Machine-learning estimates, not calculations

Crystal & Symmetry & Case & Functional & Remark & Result \\
\hline
orthorhombic HfO2 & Pca21 & nearest-neighbor Be_{Hf}–Sc_{Hf} pair & ML-HSE06 & shallow levels aren't counted & transition level (3-/-) above Ev 1.83 eV \\
4H-SiC & - & nearest-neighbor Pd_{C}–C_{i} pair & estimated HSE06 & - & Eb (Fermi level in the middle of the gap, > 0 is attractive) 2.49 eV \\